# Surrogate-model predictions for real and hypothetical materials (not calculations)

Crystal	Space group	Case	Theory	Ionization potential (IP) [eV]
(2 0 1) cubic Cs2NaP3O9 surface	P2_13, cubic	from the bulk band edges	ML-r2SCAN meta-GGA	6.79